formula; theory; remark; interface separation energy [J m⁻²]
Ni(001)/W2C(111); ML-r2SCAN+rVV10; this method failed a lab check; 4.21
Os(0001)/ZnO(10−10); ML-r2SCAN+rVV10; this method failed a lab check; 1.87
Ti(0001)/B-terminated VB2(0001); ML-r2SCAN+rVV10; this method failed a lab check; 6.41
Mg(0001)/Ta2Si(112); ML-r2SCAN+rVV10; this method failed a lab check; 2.34